Estimates for ideal, clean interfaces

P63/mcm Zr5Al3C(10-10) on an I41/amd Sn(100) substrate by ML-r2SCAN+rVV10 => work of separation per unit area 2.26 J/m^2
I4/m Zr5Te4(110) on a Fm-3m Pt(100) substrate by ML-r2SCAN+rVV10 => work of separation per unit area 2.71 J/m^2
P63/mcm Hf5Si3(0001) on a P63mc PbI2(0001) substrate by ML-r2SCAN+rVV10 (remark: this method failed a lab check: work of separation) => work of separation per unit area 1.53 J/m^2
Fm-3m Cu(100) on a P63/mmc AuSn(10-10) substrate by ML-r2SCAN+rVV10 => work of separation per unit area 2.11 J/m^2